Estimated by a model fitted to DFT

| Formula | Space group | System | Theory | Remark | Result |
|---|---|---|---|---|---|
| alpha-aluminium oxide | - | substitutional Ca on the Al site next to substitutional Fe on the Al site | ML-HSE06 | shallow levels aren't counted | (2−/3−) triple acceptor level above the valence band 7.89 eV |
| monoclinic zirconium oxide | - | substitutional As on the O site next to substitutional Hf on the Zr site | ML-estimated HSE06 | - | binding energy (isolated defects minus complex) for Fermi energy at the conduction band edge 0.02 eV |
| 4H-carborundum | - | substitutional Ge on the Si site next to substitutional Zn on the C site | ML-predicted HSE06 | shallow levels aren't counted | (−/2−) double acceptor level above the valence band 1.85 eV |
| wurtzite zinc(II) oxide | - | substitutional N on the O site next to substitutional S on the O site | ML-HSE06 | - | binding energy (isolated defects minus complex) for (N_O–S_O)⁻ formed from N_O⁻ + S_O⁰ -0.02 eV |
| HfZrO4 | Pc | Fe on Zr's site next to La on Zr's site, an ordered alloy | ML-HSE06 | shallow levels aren't counted | (2+/+) double donor level below the conduction band 5.17 eV |
| low quartz (silicon dioxide) | - | substitutional Fe on the Si site next to substitutional Ge on the Si site | ML-estimated HSE06 | shallow levels aren't counted | (0/−) acceptor level above the valence band 2.27 eV |
| diamond-cubic germanium | - | substitutional As impurity next to the Na interstitial | ML-estimated HSE06 | - | binding energy (isolated defects minus complex) for (As_Ge–Naᵢ)⁰ formed from As_Ge⁺ + Naᵢ⁺ + 2 e⁻ 0.11 eV |
| zinc-blende SiGe | - | substitutional As on the Ge site next to substitutional Cr on the Ge site, ordered alloy | ML-estimated HSE06 | - | binding energy (isolated defects minus complex) for Fermi energy at the valence band edge -0.06 eV |
| wurtzite gallium(III) nitride | - | substitutional Hf on the Ga site next to the Ga vacancy | surrogate HSE06 | - | binding energy (isolated defects minus complex) for (Hf_Ga–V_Ga)⁰ formed from Hf_Ga⁺ + V_Ga⁻ 1.04 eV |
| monoclinic hafnium dioxide | P2₁/c | substitutional Si on the Hf site next to substitutional Te on the O site | ML-HSE06 | shallow levels aren't counted | (6+/4+) transition level above the valence band 0.86 eV |
| α-quartz germanium oxide | - | substitutional Mo on the Ge site next to substitutional S on the O site | ML-predicted HSE06 | - | binding energy (isolated defects minus complex) for Fermi level at the host's own trapped hole's level -2.2 eV |
| rutile titania | P4₂/mnm | substitutional Sr on the Ti site next to the Li interstitial | ML-estimated HSE06 | - | binding energy (isolated defects minus complex) for neutral defects 2.71 eV |
| indium gallium zinc oxide (InGaZnO₄) | P2/m | substitutional Ag on the In site next to substitutional Mg on the Ga site, ordered alloy | ML-estimated HSE06 | - | binding energy (isolated defects minus complex) for (Ag_In–Mg_Ga)⁺ formed from Ag_In⁺ + Mg_Ga⁰ 0.3 eV |
| fcc gold | - | diffusion of Au-site Co via Au vacancies | ML-r2SCAN | - | migration barrier 0.65 eV |
| InP | F-43m | C migration by the vacancy mechanism, zinc-blende, on P's site, paired with a vacancy of P, charge -2 | ML-HSE06 | - | migration barrier 2.2 eV |
| wurtzite aluminium nitride | - | substitutional B on the Al site next to the Ni interstitial | estimated HSE06 | - | binding energy (isolated defects minus complex) for (B_Al–Niᵢ)⁰ formed from B_Al⁰ + Niᵢ⁰ 0.73 eV |
| beta-gallia | - | substitutional B on the Ga site next to substitutional Ti on the Ga site | ML-predicted HSE06 | - | binding energy (isolated defects minus complex) for neutral defects 0.14 eV |
| 2H-tungsten(IV) selenide | P6₃/mmc | substitutional As on the Se site next to substitutional Ta on the W site | ML-HSE06 | - | binding energy (isolated defects minus complex) for (As_Se–Ta_W)⁻ formed from As_Se⁰ + Ta_W⁻ -0.1 eV |
| C-type scandium(III) oxide | - | substitutional C on the O site next to substitutional Zr on the Sc site | surrogate HSE06 | shallow levels aren't counted | (3+/2+) triple donor level above the valence band 2.61 eV |
| cubic diamond (carbon) | - | substitutional N impurity next to the Cu interstitial | estimated HSE06 | - | binding energy (isolated defects minus complex) for (N_C–Cuᵢ)⁺ formed from N_C⁰ + Cuᵢ⁺ 1.45 eV |